Estimates, from a fitted model

Each compound, then its ML-estimated Young's modulus [GPa]
WTiV | 175
Li23S2C26N5 | 53
titanium zinc cobalt antimonide TiZnCo2Sb2 | 146
Al2.9285Ni1.8495Au0.2Fe0.022 intermetallic | 218
Gd3Sn5Co6 intermetallic (Immm) | 132
NdNi2GeP | 171
Ti6AlSiN4 | 312
Al4Ni9 intermetallic | 196
Hf7Zn6 intermetallic | 146
YB2Tb2 | 93
Ti10Ga6N | 184
Ni0.99In0.01 intermetallic | 212
Cu2Al0.02Ge0.98Se3 | 60
Li0.98H0.02CoAsO4 | 107
hafnium zirconium boride Hf0.79Zr0.21B2 (P6/mmm) | 541
La2AlPd9 | 144
cobalt rhodium oxide Co4RhO5 (Pm-3m) | 161
cobalt palladium phosphide Co3PdP | 172
Rb0.4K0.6ClO4 | 22.7
Ti0.6175Y0.0325Ta0.11V0.24C | 450
MnGe2 | 151
gallium cobalt sulfide Ga2CoS4 | 63
niobium aluminum carbide Nb3AlC2 | 322
CuNiOs intermetallic | 260